Surrogate-model predictions

tetragonal TiGa3(001) on top of orthorhombic Sr3P4(110) / ML-predicted r²SCAN+rVV10 (remark: this method failed a lab check: work of separation) / work of separation 1.42 J/m²
hexagonal Pt2Si3(0001) on top of rhombohedral InSe(0001) / ML-predicted r²SCAN+rVV10 (remark: this method failed a lab check: work of separation) / work of separation 0.75 J/m²
tetragonal BaO2(001) on top of cubic AlP(100) / ML-predicted r²SCAN+rVV10 / work of separation 1.3 J/m²
cubic ThRh3(100) on top of cubic Ni3Si(111) / ML-predicted r²SCAN+rVV10 / work of separation 4.34 J/m²
P4/nmm LaCuOS(001) on P63/mmc SrCuAs(10-10) / ML-predicted r²SCAN+rVV10 / work of separation 1.38 J/m²
P63/mmc Sr(0001) on P63/mmc Dy(10-10) / ML-predicted r²SCAN+rVV10 / work of separation 1.2 J/m²
tetragonal TaRu(111) on top of hexagonal CdS(10-10) / ML-predicted r²SCAN+rVV10 (remark: this method failed a lab check: work of separation) / work of separation 2.03 J/m²
P4/mmm FePt(101) on Pmc21 AlInN2(110) [wurtzite (10-10)] / ML-predicted r²SCAN+rVV10 (remark: this method failed a lab check: work of separation) / work of separation 1.7 J/m²